At the ML-r²SCAN+rVV10 level, Sr4SnTe5 (strontium tin telluride) (P-3m1, trigonal) shows a compression modulus of 38.3 GPa.
At the ML-r²SCAN with HSE06 band edges level, Ga on Ge's site in BaGe(PO4)2 (C2/m) (in the growth that favours it most) (remark: further charges may be stable) shows a ΔHf (EF = E_VBM + Eg/2) of -0.56 eV.
At the ML-r²SCAN with HSE06 band edges level, GaN(10-10) with an AuZn overlayer (remark: this method failed a lab check) shows an n-type Schottky barrier of 1.23 eV.
At the ML-hybrid DFT (HSE06) level, NbTe3 (Immm) shows an estimated bandgap of 0.00 eV.
At the ML-DFT (r2SCAN) level, Be2NiTe4 (beryllium nickel telluride) (P4122, tetragonal) shows an estimated bandgap of 0.00 eV.
According to ML-DFT (r2SCAN), GaAs(001) with a GdSi2 overlayer has a specific interface energy γi of -0.47 J m⁻².
According to an ML model of the study of adsorption in HSE06+D4 (starting from r²SCAN's structures), a (10-1)-oriented surface of CaMg15Si8 (calcium magnesium silicide) (Pm, monoclinic) has an energy change on hydrogen adsorption using the HSE06 hybrid functional with Grimme's D4 dispersion of -0.33 eV.
According to ML-r²SCAN+rVV10, Ca1 S2 Te5 Y4 (Imm2, orthorhombic) has a me* of 0.42 m0.